Estimates for ideal, clean interfaces

Task: estimate the ML-predicted r2SCAN+rVV10 result for Fddd TiGe2(001) on F-43m CuI(111)A (remark: this method failed a lab check: work of separation).
Answer: interfacial work of separation 0.84 J m⁻²

Q: What does ML-predicted r2SCAN+rVV10 give for Fm-3m InTe(111) on Fm-3m Ni(111)?
A: The interfacial work of separation is 1.92 J m⁻².

Task: estimate the ML-predicted r2SCAN+rVV10 result for P63/mmc Nb2GaC(0001) on R-3 CaSnO3(0001) (remark: this method failed a lab check: work of separation).
Answer: interfacial work of separation 2.1 J m⁻²

Q: What does ML-predicted r2SCAN+rVV10 give for tetragonal CuAu(001)/cubic GaSb(100) (remark: this method failed a lab check: work of separation)?
A: The interfacial work of separation is 2.1 J m⁻².

Q: What does ML-predicted r2SCAN+rVV10 give for hexagonal AuSn(10-10)/orthorhombic IrGe(001)?
A: The interfacial work of separation is 2.16 J m⁻².

Q: What does ML-predicted r2SCAN+rVV10 give for Au(001) on Sr-terminated orthorhombic perovskite-structured SrHfO3(010) (remark: this method failed a lab check: a work of adhesion's change between two substrates)?
A: The interfacial work of separation is 0.91 J m⁻².

Task: estimate the ML-predicted r2SCAN+rVV10 result for orthorhombic BaMgF4(010)/tetragonal BaWO4(001).
Answer: interfacial work of separation 0.57 J m⁻²

Task: estimate the ML-predicted r2SCAN+rVV10 result for P63mc CdS(0001)B on Cmc21 Ag5SbS4(110).
Answer: interfacial work of separation 0.65 J m⁻²

Q: What does ML-predicted r2SCAN+rVV10 give for fcc Cu(111)/tetragonal HfO2(100) (remark: this method failed a lab check: work of separation)?
A: The interfacial work of separation is 1.18 J m⁻².

Q: What does ML-predicted r2SCAN+rVV10 give for Fm-3m Ag(110) on Immm K2PtS2(001) (remark: this method failed a lab check: work of separation)?
A: The interfacial work of separation is 0.35 J m⁻².

Task: estimate the ML-predicted r2SCAN+rVV10 result for P63/mmc Co(0001) on I4/mcm CuAl2(211).
Answer: interfacial work of separation 3.56 J m⁻²

Task: estimate the ML-predicted r2SCAN+rVV10 result for orthorhombic SrRuO3(100)/perovskite KMgH3(110) (remark: this method failed a lab check: work of separation).
Answer: interfacial work of separation 2.9 J m⁻²